AlN(0001)/PdSn interface by ML-r2SCAN with HSE06 band edges (remark: this method failed a lab check) -> electron barrier height 2.56 eV